Within ML-HSE06, amorphous Sb74Y26 oxynitride with 40% N (remark: a learned potential made the glass) is found to have a predicted gap with tail states of 2.73 eV.
Within ML-r²SCAN+U, 4H-BaMnO2 is found to have a formation energy of -2.45 eV/atom.
the Ge1−xSnx (x = 0.125)–ZnxMg1−xS (x = 0.1875) heterointerface, coherently strained to (110)-oriented Ge was studied in ML-HSE06 + spin-orbit coupling (remark: this method failed a lab check), where its hole barrier from the first layer into the second equals 2.54 eV.
Ni (111) bonded to olivine-type BeAl2O4 (100) was studied in ML-r²SCAN+rVV10 with HSE06 band edges, where its electron barrier equals 5.25 eV.
P-3m1 Sm2O2S(01-11) on F-43m AlSb(100) was studied in ML-r²SCAN+rVV10 (remark: this method failed a lab check), where its work of separation equals 0.98 J/m².
The (010) face of CdP4Sb6SnTe12 [P2_1/m] was studied in ML-r²SCAN+rVV10, where its surface energy equals 0.30 J/m2.
Within ML-r2SCAN, Au2Mg4Sr [P4_2/mnm] is found to have a phonon-limited resistivity at 300 K of 15.0 μΩ cm.
β-AlIn0.25Ga0.75O3/β-Al0.25In0.25Ga1.5O3 on β-Ga2O3(001) was studied in an ML model of a dielectric-dependent hybrid + spin-orbit coupling (remark: this method failed a lab check), where its hole barrier from the first layer into the second equals -0.15 eV.
Within ML-r²SCAN+rVV10, monoclinic Bi2Se3O10 (100) with a tetragonal Sr4P2O (101) overlayer (remark: this method failed a lab check) is found to have a work of separation of 1.41 J/m².
Within ML-r²SCAN+rVV10, trirutile MgSb2O6 (100) with a tetragonal Zr2Si (001) overlayer (remark: this method failed a lab check) is found to have a work of separation of 5.15 J/m².
Within an ML model of a dielectric-dependent hybrid + spin-orbit coupling, the Y0.5Bi0.5Sc0.5In0.5O3–AgNbO3 heterointerface, coherently strained to (001)-oriented LaAl0.5Sc0.5O3 (remark: this method failed a lab check) is found to have an electron barrier from the first layer into the second of -2.14 eV.
Within ML-r2SCAN, NaNpO6Ti [P-31c] is found to have a shear modulus of 30.2 GPa.